Surrogate-model predictions

## NbAu2(10-11) [P6/mmm]/Ca(110) [Fm-3m]
surrogate r2SCAN+rVV10 results
ideal work of separation: 2.5 J m⁻²

## interface between Ca(001) and Y2Si2O7(111)
surrogate r2SCAN+rVV10 results
remark: this method failed a lab check: a work of adhesion's change between two substrates
ideal work of separation: 1.2 J m⁻²

## Cr3C(011) [Pnma]/LuIr2(100) [Fd-3m]
surrogate r2SCAN+rVV10 results
ideal work of separation: 4.6 J m⁻²

## Bi2Ru2O7(111) [Fd-3m]/GeSb2Te4(0001) [R-3m]
surrogate r2SCAN+rVV10 results
remark: this method failed a lab check: work of separation
ideal work of separation: 0.6 J m⁻²

## Mo3Si(110) [Pm-3n]/HfO2(110) [Fm-3m]
surrogate r2SCAN+rVV10 results
remark: this method failed a lab check: work of separation
ideal work of separation: 2.2 J m⁻²

## P63/mmc Ru(10-10) on Cmc21 Ag5SbS4(010)
surrogate r2SCAN+rVV10 results
remark: this method failed a lab check: work of separation
ideal work of separation: 2.8 J m⁻²

## HfSe3(001) [P2_1/m]/Bi2Te2S(0001) [R-3m]
surrogate r2SCAN+rVV10 results
ideal work of separation: 0.3 J m⁻²

## CuGaS2(101) [I-42d]/PbTiO3(110) [Pm-3m]
surrogate r2SCAN+rVV10 results
ideal work of separation: 0.8 J m⁻²

## FeB(110) [Pnma]/Cr2AlC(10-10) [P6_3/mmc]
surrogate r2SCAN+rVV10 results
ideal work of separation: 2.5 J m⁻²

## Zr2Si(001) [I4/mcm]/PtO2(110) [Pnnm]
surrogate r2SCAN+rVV10 results
remark: this method failed a lab check: work of separation
ideal work of separation: 6.6 J m⁻²

## P63/mmc ScTe(10-10) on P6/mmm NbAu2(10-10)
surrogate r2SCAN+rVV10 results
ideal work of separation: 1.4 J m⁻²

## Ti5Si4(001) [P4_12_12]/SrS(100) [Fm-3m]
surrogate r2SCAN+rVV10 results
remark: this method failed a lab check: work of separation
ideal work of separation: 1 J m⁻²

## WSi2(001) [I4/mmm]/ZnO(0001)B [P6_3mc]
surrogate r2SCAN+rVV10 results
remark: this method failed a lab check: work of separation
ideal work of separation: 2.5 J m⁻²

## Nd(0001) [P6_3/mmc]/Tl(0001) [P6_3/mmc]
surrogate r2SCAN+rVV10 results
ideal work of separation: 1.5 J m⁻²

## Ba(110) on RuO2(110) (rutile structure)
surrogate r2SCAN+rVV10 results
remark: this method has passed no lab check, and failed one on pairs that react
ideal work of separation: 3.1 J m⁻²

## TiSi(110) [Pnma]/ScPt3(100) [Pm-3m]
surrogate r2SCAN+rVV10 results
ideal work of separation: 3.9 J m⁻²

## Fm-3m InTe(100) on F-43m CdSe(110)
surrogate r2SCAN+rVV10 results
remark: this method failed a lab check: work of separation
ideal work of separation: 0.4 J m⁻²

## interface between Al(001) and Ti-terminated Ti2SC(0001)
surrogate r2SCAN+rVV10 results
remark: this method has passed no lab check, and failed one on pairs that react
ideal work of separation: 3.9 J m⁻²

## C2/m Nb6C5(11-1) on P63/mmc Ta3AlC2(0001)
surrogate r2SCAN+rVV10 results
ideal work of separation: 4.2 J m⁻²

## Ir(100) [Fm-3m]/LaS(100) [Fm-3m]
surrogate r2SCAN+rVV10 results
ideal work of separation: 2.9 J m⁻²

## CoB(001) [Pnma]/TaAs(101) [I4_1md]
surrogate r2SCAN+rVV10 results
ideal work of separation: 3.5 J m⁻²

## Pm-3m TmIn3(110) on P4/mbm Ta3B2(110)
surrogate r2SCAN+rVV10 results
ideal work of separation: 3.3 J m⁻²

## ScPt(111) [Pm-3m]/MoS2(0001) [R3m]
surrogate r2SCAN+rVV10 results
remark: this method failed a lab check: work of separation
ideal work of separation: 1.3 J m⁻²

## Pm-3m TaIr3(111) on Pm-3m PrMg(100)
surrogate r2SCAN+rVV10 results
ideal work of separation: 3.5 J m⁻²